Machine-learning estimates, not calculations

β-gallium oxide, nearest-neighbor W(Ga)–S(O) pair by estimated HSE -> binding energy (positive if they attract) (S_O(0) + W_Ga(+1) → S_O–W_Ga(+1)) -0.07 eV